Values estimated by a neural network for materials that may not exist.

LiZn3InS5 (space group P1), temperature: 300; ML-r2SCAN meta-GGA; mean lattice thermal conductivity with one isotope of each element at 300 K by the Boltzmann equation in r2SCAN: 11.6 W/(m K)
V3Ni4Ge4 (space group Immm); ML-r2SCAN meta-GGA; plasma frequency: 1.57 eV
Na2VP4 (space group I-42d); ML-r2SCAN meta-GGA; shear modulus: 15.5 GPa
CaCO3 (space group P212121); ML-r2SCAN meta-GGA; electron effective mass: 1.91 electron masses